Values estimated by a neural network for known or invented materials:

We ran ML-r2SCAN+rVV10 on Br5SrTl3 (P4_1, No. 76) and found that its hole effective mass is 2.1 m_e.